Machine-learning estimates for real and hypothetical materials (not first-principles results):

crystal; space group; functional; reflectivity (550 nm) [%]
Sn15Bi; P-6m2, #187; ML-DFT (r2SCAN); 79.9
HfZrMnCo; P4mm, #99; ML-DFT (r2SCAN); 47.7
Cu5Sn; Cmmm, #65; ML-DFT (r2SCAN); 57.0
CaRuGa6; P4/mmm; ML-DFT (r2SCAN); 52.8
Pr8Zr4Tc15Mo9; P2/m, #10; ML-DFT (r2SCAN); 60.4
TaMnIrPt; Pmmm, #47; ML-DFT (r2SCAN); 56.5
Ge8Sb2Al; C2/m, #12; ML-DFT (r2SCAN); 44.0
Zr6CuGa; R-3; ML-DFT (r2SCAN); 61.1